Crystal, Symmetry, Functional, Result
Ta2Be3Ga, P63/mmc, "ML-r2SCAN, from the Fermi surface", direction-averaged plasma frequency 3.68 eV
orthorhombic Sr2LuTa4Zn4Si7, Immm, ML-r²SCAN, plasma frequency ω_p 2.74 eV
Mg9Zn2Ga9Ge6Rh, R3m, ML-r²SCAN, plasma frequency ω_p 3.76 eV
cubic FeSn7, Fm-3m, "ML-r2SCAN, from the Fermi surface", direction-averaged plasma frequency 5.27 eV
hexagonal Th3AlC2, P63/mmc, ML-r²SCAN, plasma frequency ω_p 3.32 eV
tetragonal CaCr2Ga2Si, P4/mmm, ML-r²SCAN, plasma frequency ω_p 2.67 eV
monoclinic Pt4CuPd, C2/m, ML-r²SCAN, plasma frequency ω_p 5.15 eV
monoclinic CaV7CuSi16W7, P2/m, ML-r²SCAN, plasma frequency ω_p 2.42 eV
orthorhombic FrAg4Cl7, Immm, "ML-r2SCAN+rVV10, from the Fermi surface", direction-averaged plasma frequency 2.32 eV
tetragonal VSnP, I-42m, ML-r²SCAN, plasma frequency ω_p 2.30 eV
orthorhombic Sc5RuAl2, Pbam, ML-r²SCAN, plasma frequency ω_p 2.18 eV
hexagonal ScTi6NiN9, P-6m2, ML-r²SCAN, plasma frequency ω_p 2.09 eV
hexagonal Y6TiSb2, P-62m, ML-r²SCAN, plasma frequency ω_p 1.43 eV
orthorhombic SrMn5P3, Cmcm, ML-r²SCAN, plasma frequency ω_p 1.62 eV
Ca5Ag2Zn, I4/mcm, ML-r²SCAN, plasma frequency ω_p 3.13 eV
tetragonal Ag2ZnY, P4/mmm, ML-r²SCAN, plasma frequency ω_p 5.82 eV
monoclinic Ca2MgTa3CrPd18, Cm, ML-r²SCAN, plasma frequency ω_p 2.40 eV
cubic Pd2TaGa, Fm-3m, ML-r²SCAN, plasma frequency ω_p 4.67 eV
trigonal Ru2C, P-3m1, ML-r²SCAN, r2SCAN plasma frequency 7.29 eV
AlAgPd2, Pm-3m, ML-r²SCAN, plasma frequency ω_p 6.60 eV
Sr9MgGa2Pd3, P-4m2, ML-r²SCAN, plasma frequency ω_p 1.94 eV
tetragonal NiIrCu, P4/nmm, ML-r²SCAN, plasma frequency ω_p 5.21 eV
triclinic FeCo7Ni4, P-1, ML-r²SCAN, plasma frequency ω_p 6.04 eV
TiPd3Au2, Cmmm, ML-r²SCAN, plasma frequency ω_p 3.45 eV